Values estimated by a neural network for possibly hypothetical materials

Calculations on aluminum tantalate (001) deposited on rhombohedral gallium oxide (01-12) with ML-r2SCAN+rVV10 with HSE06 band edges yield a valence band lineup (film measured from the substrate) of 0.2 eV.

With ML-r2SCAN meta-GGA, we obtain for a neutral V_Zr center in ScZr3 (space group Pm-3m, no. 221) (zirconium-rich environment) a formation energy E_f of 2.1 eV.